| Formula | Space group | System | Theory | E_mig [eV] |
|---|---|---|---|---|
| In7VC8 | Fm-3m | C migration by the vacancy mechanism, path: the easiest | ML-r2SCAN on a learned potential's paths | 1.99 |